Estimates from a network trained on simulations

* Ti2Pd5O5 [P63mc]: ML-r²SCAN rms electron group velocity at E_F 3.14 ×10⁵ m/s
* YAl2Pt2Be [P4/mmm]: ML-r²SCAN rms electron group velocity at E_F 6.73 ×10⁵ m/s
* YAs4Ca3 [P4/mmm]: ML-r²SCAN rms electron group velocity at E_F 7.64 ×10⁵ m/s
* As6Co2V [Immm]: ML-r²SCAN rms electron group velocity at E_F 2.97 ×10⁵ m/s